Approximate values from a learned model for known or invented materials (not calculations)

When Nb₆C₅ on a ZnO(0001̄) substrate is calculated with ML-r²SCAN, the areal energy density of the interface is -1.47 J/m².

We ran ML-r²SCAN on ScSb on an AlGaN₂(0001̄) substrate and found that its areal energy density of the interface is 0.38 J/m².

When Hf5Sn3 on Ga2AsSb(001) is calculated with ML-r²SCAN, the areal energy density of the interface is 0.05 J/m².

When YCu5 on diamond(111) is calculated with ML-r²SCAN, the areal energy density of the interface is 2.95 J/m².

When ErH₂ on an AlGaAs₂(110) substrate is calculated with ML-r²SCAN, the areal energy density of the interface is 0.22 J/m².

We ran ML-r²SCAN on ErPt₃ on a c-BN(001) substrate and found that its areal energy density of the interface is 3.90 J/m².

We ran ML-r²SCAN on ScCu on a β-Ga₂O₃(2̄01) substrate and found that its areal energy density of the interface is -5.06 J/m².

When IrGa on AlN(10-10) is calculated with ML-r²SCAN, the areal energy density of the interface is 1.79 J/m².

When NbNi₃ on a ZnO(0001) substrate is calculated with ML-r²SCAN, the areal energy density of the interface is 0.77 J/m².

We ran ML-r²SCAN on TaIr on a GaSb(110) substrate and found that its areal energy density of the interface is 1.01 J/m².

We ran ML-r²SCAN on TiNiGa on a Si(001) substrate and found that its areal energy density of the interface is 0.64 J/m².

When Er₂Pt on a Cd₂SeTe(001) substrate is calculated with ML-r²SCAN, the areal energy density of the interface is -1.22 J/m².

We ran ML-r²SCAN on TiN on a 4H-SiC(0001̄) substrate and found that its areal energy density of the interface is 1.19 J/m².

We ran ML-r²SCAN on Mg₂Y on a GaN(0001) substrate and found that its areal energy density of the interface is -0.78 J/m².

We ran ML-r²SCAN on AuPb2 on ZnO(000-1) and found that its areal energy density of the interface is 0.92 J/m².

When TaC on a Ge(110) substrate is calculated with ML-r²SCAN, the areal energy density of the interface is 1.31 J/m².

We ran ML-r²SCAN on MnAs on an InAlAs₂(001) substrate and found that its areal energy density of the interface is 1.79 J/m².

We ran ML-r²SCAN on CoSi₂ on a β-Ga₂O₃(2̄01) substrate and found that its areal energy density of the interface is -0.14 J/m².

We ran ML-r²SCAN on Mg₃La on a 4H-SiC(0001) substrate and found that its areal energy density of the interface is 1.13 J/m².

We ran ML-r²SCAN on TiRe on an InGaAs₂(001) substrate and found that its areal energy density of the interface is 0.29 J/m².

When Y on a c-BN(001) substrate is calculated with ML-r²SCAN, the areal energy density of the interface is 0.93 J/m².

We ran ML-r²SCAN on Zr₂Pd on a Si(110) substrate, with P segregation and found that its areal energy density of the interface is -0.52 J/m².

When BaGe on Ga2AsSb(001) is calculated with ML-r²SCAN, the areal energy density of the interface is -0.45 J/m².

When Er₃Si₅ on a ZnSe(110) substrate is calculated with ML-r²SCAN, the areal energy density of the interface is -0.57 J/m².